Machine-learning estimates, not calculations

Formula & Symmetry & Case & Functional & Result \\
\hline
tetragonal O$_3$SrTi & I4/mcm & pair made of a Hf substitutional on Sr and a Si substitutional on Sr & ML-estimated HSE06 hybrid DFT & association energy for Hf$_{\mathrm{Sr}}^{••}$ + Si$_{\mathrm{Sr}}^{×}$ -> (Hf$_{\mathrm{Sr}}$–Si$_{\mathrm{Sr}}$)$^{••}$ (> 0 is attractive) 0.24 eV \\
zinc-blende GaAs & F-43m & Lu on Ga's site next to O on As's site & ML-predicted HSE06 hybrid DFT & association energy for Lu$_{\mathrm{Ga}}^{×}$ + O$_{\mathrm{As}}$′ -> (Lu$_{\mathrm{Ga}}$–O$_{\mathrm{As}}$)′ (> 0 is attractive) 1.06 eV \\
quartz-type GeO$_2$ & - & pair made of a P substitutional on Ge and a Te substitutional on O & estimated HSE06 hybrid DFT & association energy for P$_{\mathrm{Ge}}^{•}$ + Te$_{\mathrm{O}}^{••}$ -> (P$_{\mathrm{Ge}}$–Te$_{\mathrm{O}}$)$^{•••}$ (> 0 is attractive) -0.9 eV \\
HfO$_2$ & Pca2$_1$ & pair made of a N substitutional on O and a Nb substitutional on Hf & ML-estimated HSE06 hybrid DFT & association energy for N$_{\mathrm{O}}$′ + Nb$_{\mathrm{Hf}}$′′′′ -> (N$_{\mathrm{O}}$–Nb$_{\mathrm{Hf}}$)′′′′′ (> 0 is attractive) -0.48 eV \\